# ML estimates (not first-principles results)

Calculations on non-crystalline Ge21Si13Se66 with ML-r2SCAN+rVV10 (remark: a learned potential made the glass) yield an E-modulus of 14 GPa.
Calculations on La2Tm3Ru2(101) surface (P-1) with ML-PBEsol yield an electron work function of 2.8 eV.